Crystal  Symmetry  Functional  Plasma frequency [eV]
ordered SrZn2.5Mg0.5  Cmcm, orthorhombic  ML-r2SCAN  3.76
Ca2MgAlGe2Pt7  Cm, monoclinic  ML-r2SCAN  3.70